Compound	Symmetry	Method	Shear modulus of elasticity [GPa]
ReGa$_{4}$O(OH)$_{3}$F$_{8}$	Pm, #6	ML-r2SCAN	51